Q: What does ML-r²SCAN+rVV10 give for double-layer Sr3Fe2O5Cl2 (remark: this method failed a lab check)?
A: The separation work is 0.346 J/m^2.